1. Ga3O3(AsO4) [R3m]: ML-HSE06 electronic part of the relative permittivity (ε_el) 3.27
2. Ga2AlSbSe3 [Cc, No. 9]: ML-HSE06 electronic part of the relative permittivity (ε_el) 7.97
3. S2O5F2 [P-421c]: ML-r2SCAN electronic part of the relative permittivity at the r²SCAN level 2.10
4. kutnahorite (CaMn(CO3)2): ML-HSE06 electronic part of the relative permittivity (ε_el) 2.75
5. K5GeTeNbO5F6 [P4, No. 75]: ML-PBEsol+U electronic part of the relative permittivity (ε_el) 2.81
6. LiCrS2 [P-3m1, No. 164]: ML-r²SCAN and PBEsol+U electronic part of the relative permittivity (ε_el) 9.0
7. Mg4Al4Ga3BiS16 [P4/nnc, No. 126]: ML-r²SCAN and r²SCAN+rVV10 electronic part of the relative permittivity (ε_el) 5.07
8. Fr2Mg3Be4H16 [Pnma, No. 62]: ML-HSE06 electronic part of the relative permittivity (ε_el) 3.05
9. CaBeTi2O6 [P4_2/nmc, No. 137]: ML-r2SCAN electronic part of the relative permittivity at the r²SCAN level 5.61
10. MgAs2 [C2/c, No. 15]: ML-r2SCAN electronic part of the relative permittivity (ε_el) 10.8
11. Ca4FeCoAg2Te8 [P-1]: ML-r2SCAN electronic part of the relative permittivity (ε_el) 12.3
12. Sr2EuTaO6 [R-3, No. 148]: ML-r²SCAN and HSE06 electronic part of the relative permittivity (ε_el) 3.82
13. La3YTe6 [R3]: ML-r²SCAN and r²SCAN+rVV10 electronic part of the relative permittivity (ε_el) 7.61
14. AlGaSi10Hg2As6 [P-1]: ML-r2SCAN electronic part of the relative permittivity at the r²SCAN level 12.6
15. YAl4N5 [Pca21]: ML-r2SCAN electronic part of the relative permittivity (ε_el) 4.88
16. Rb5Zn3Cd2As5 [P4/nmm, No. 129]: ML-r²SCAN+rVV10 and HSE06 electronic part of the relative permittivity (ε_el) 7.40